Machine-learning estimates, not calculations

* tetragonal Cr<sub>5</sub>B<sub>3</sub>(001)/cubic Nb<sub>3</sub>Au(100) stack: ML-predicted r2SCAN+rVV10 interfacial work of separation 5.4 J m⁻²
* P42/mnm CrO2(110) on P-3m1 HfTe2(0001): ML-predicted r2SCAN+rVV10 interfacial work of separation 0.7 J m⁻²
* Os(0001)/rock salt-type VC(110) stack: ML-predicted r2SCAN+rVV10 (remark: this method has passed no lab check, and failed one on pairs that react) interfacial work of separation 5.4 J m⁻²
* P-6m2 MoP(0001) on Fm-3m Cu(111): ML-predicted r2SCAN+rVV10 interfacial work of separation 4 J m⁻²
* tetragonal LaSF(101)/orthorhombic LaAsTe(001) stack: ML-predicted r2SCAN+rVV10 interfacial work of separation 1.2 J m⁻²
* cubic YPt<sub>3</sub>(100)/hexagonal YCo<sub>5</sub>(0001) stack: ML-predicted r2SCAN+rVV10 interfacial work of separation 4.1 J m⁻²
* hexagonal Ti<sub>2</sub>GaN(0001)/orthorhombic Ba<sub>3</sub>GeO(010) stack: ML-predicted r2SCAN+rVV10 (remark: this method failed a lab check: work of separation) interfacial work of separation 1.7 J m⁻²
* cubic LaMg<sub>3</sub>(110)/hexagonal Ti<sub>2</sub>AlC(0001) stack: ML-predicted r2SCAN+rVV10 interfacial work of separation 2.7 J m⁻²
* P6/mmm LaZn5(0001) on Pm-3m ZrRh3(111): ML-predicted r2SCAN+rVV10 interfacial work of separation 3.9 J m⁻²
* orthorhombic TiGe<sub>2</sub>(010)/orthorhombic LiB<sub>3</sub>O<sub>5</sub>(210) stack: ML-predicted r2SCAN+rVV10 (remark: this method failed a lab check: work of separation) interfacial work of separation 0.7 J m⁻²
* tetragonal MgSiAs<sub>2</sub>(100)/orthorhombic CdP<sub>2</sub>(110) stack: ML-predicted r2SCAN+rVV10 interfacial work of separation 1.4 J m⁻²
* tetragonal HfO<sub>2</sub>(100)/tetragonal KrF<sub>2</sub>(112) stack: ML-predicted r2SCAN+rVV10 interfacial work of separation 0.9 J m⁻²